ML estimates

Calculations on tetragonal As₈Au₃Sr₃Zr in #129 with ML-DFT-r2SCAN yield a bulk modulus of 68 GPa. With ML-DFT-r2SCAN, we obtain for TaRhIrGa in I-4m2 a bulk modulus of 262 GPa. Calculations on cubic Ga₂OY₆ in #225 with ML-DFT-r2SCAN yield a bulk modulus of 65 GPa. Calculations on hexagonal FeO₆RhS in #194 with ML-r2SCAN+U yield a bulk modulus of 143 GPa. With ML-DFT-r2SCAN, we obtain for hexagonal S₄Sc₆Te₅Ti in #187 a bulk modulus of 65 GPa. Calculations on tetragonal Cd₄O₅Sr in #87 with ML-r2SCAN+U yield a bulk modulus of 132 GPa. With ML-DFT-r2SCAN, we obtain for monoclinic AlAu₆CuSr₂ in #12 a bulk modulus of 78 GPa. With ML-DFT-r2SCAN, we obtain for hexagonal Mn₅Rh in #189 a bulk modulus of 101 GPa. With ML-r2SCAN+U, we obtain for orthorhombic Be₂Fe₆MgO₁₂ in #62 a bulk modulus of 193 GPa. Calculations on tetragonal As₄BeCuSi₂ in #82 with ML-r2SCAN+rVV10 yield a bulk modulus of 85 GPa. Calculations on DyAl8 in I4/mmm with ML-DFT-r2SCAN yield a bulk modulus of 84 GPa. With ML-DFT-r2SCAN, we obtain for cubic AuH₆NiSr₂ in #225 a bulk modulus of 74 GPa. With ML-DFT-r2SCAN, we obtain for orthorhombic SrTe₄Tm₃ in #65 a bulk modulus of 60 GPa. Calculations on tetragonal Ga₂In₆SSe₃Sn₄ in #122 with ML-DFT-r2SCAN yield a bulk modulus of 44 GPa. With ML-DFT-r2SCAN, we obtain for orthorhombic MgNi₃Pt₃SnZr in #47 a bulk modulus of 178 GPa. With ML-r2SCAN+rVV10, we obtain for rhombohedral AlO₃Sb in #161 a bulk modulus of 92 GPa. With ML-DFT-r2SCAN, we obtain for triclinic Ag₂Pt₅Zn₂ in #2 a bulk modulus of 186 GPa. With ML-DFT-r2SCAN, we obtain for tetragonal Ni₂Ti₃ in #139 a bulk modulus of 153 GPa. With ML-DFT-PBEsol, we obtain for hexagonal CuSnTi₆ in #187 a bulk modulus of 127 GPa. Calculations on tetragonal CoCu₂Re in #123 with ML-DFT-r2SCAN yield a bulk modulus of 211 GPa. With ML-DFT-r2SCAN, we obtain for orthorhombic GeTeY₂ in #63 a bulk modulus of 66 GPa. With ML-r2SCAN+rVV10, we obtain for orthorhombic Ca₃Se₄Y in #65 a bulk modulus of 62 GPa. Calculations on orthorhombic Ge₉NdTaY₂Zr₂ in #42 with ML-DFT-r2SCAN yield a bulk modulus of 102 GPa. With ML-r2SCAN+rVV10, we obtain for SnPbSeO4 in R3m a bulk modulus of 62 GPa.